Properties predicted by machine learning for real and hypothetical materials

Compound  Symmetry  Case  Theory  Remark  E$_f$(defect) at E$_F$ = (E$_V$ + E$_C$)/2 for the most favorable chemical potentials [eV]
Na3TlAg2O6  C2/m  interstitial H  an ML model of the study of a defect (r2SCAN+rVV10, against HSE06's band edges, with one trapped carrier's self-interaction removed)  further charges may be stable  0.27